Estimates, from a fitted model

# ML-estimated Debye temperature [K]; ML-estimated shear modulus [GPa]
CeAsPt: 232 42.9
V0.7Ru1.3: 415 103
YTmP2O8: 521 64
Ni2CsS2: 198 17.8
SnV2Ce2: 218 30.7
Cu3Zr0.3Ru0.7S4: 286 26.4
Ca0.42Sr0.58Pd3P: 226 42.1
Os2Zn2O7: 476 75
MnSi2 (manganese disilicide): 729 119
NaTe2PO9 (P212121): 377 34.6
Ge2Au: 238 33.9
TmLi3Mn2O6: 522 71
RbSeO4: 204 9.4
AgRbTe3Zr: 145 13.7
Cu4TlEr: 271 47.9
Ir4Ca3P4: 287 56
Rb0.93W0.15Mo2.85Se3: 188 17.7
Nd4Sb6Ir7 (No. 229): 243 58
LuFe4Au (F-43m): 301 59
CuGa2O4 (copper(II) gallate): 517 70
CaSi4In2: 311 33.1
DyMnSb2: 226 31.2
K0.8Sr0.2Fe2As2: 247 26.2
Cu4AgLa: 256 31.5
Eu3Ni0.03H12Ir1.97: 281 26.0
Nd4P5Si4O22: 484 53
As2KRu2: 226 27.0
V2PbNa2O7: 312 21.9
Pt5Al2Eu: 246 68
Ce2Cu1.97Cr0.03Cd: 188 20.7
AgYAs2 (No. 129): 281 41.0
CrEu2BaO5: 364 60